Estimates, from a fitted model

Columns: ML-estimated refractive index n; ML-estimated bulk modulus K [GPa]; ML-estimated band gap [eV]; ML-estimated room-temperature thermal conductivity [W/(m K)]
ErPSe4 is 2.66 35 1.9 1.88
LuHS is 2.66 100 2.7 5.6
PrAl0.75Rh0.25O3 is 2.19 180 2.8 2.87
Sr3TaFe3Se2O14 is 1.96 77 2.6 1.56
KNiH4O2F3 (Pnma) is 1.44 30 4.9 1.80
Cs2CuF4 is 1.51 27 3.4 1.05
Si2TeAs2 is 3.40 38 1.3 6.1
Na5NiTe2Br3 is 2.02 19 1.7 0.78
K7Bi3O8 is 1.87 28 3.0 1.21
Fe2(SeO4)3 (R-3) is 1.92 47 2.4 4.23
La1.02Ho1.98NbO7 is 2.10 130 3.8 0.89
Cs3Pd2ICl9 is 1.86 12 1.7 0.62
NaMnSe4 is 2.96 27 1.5 1.16
Mg0.029Hf0.0232Zr0.0058Al0.942N is 2.15 200 5.7 20.3
NaNiBr3 is 1.88 19 2.7 1.13
LiBrO3 is 1.71 30 5.7 1.43
K2CuCl4 is 1.72 18 1.9 1.24
Co2PCl2O3 is 1.78 41 3.8 3.29
Na5Al3OsI18 is 2.02 10 2.0 0.59
Ag3SeO4F (P-43m) is 1.88 58 2.4 1.14
LiYF3.85Br0.15 is 1.49 80 9.6 3.96
BeVGeHO5 is 1.82 110 2.6 5.4
Na6S2IO8F is 1.50 38 5.8 1.22
K3LaBr6 (Fm-3m) is 1.64 14 5.2 0.75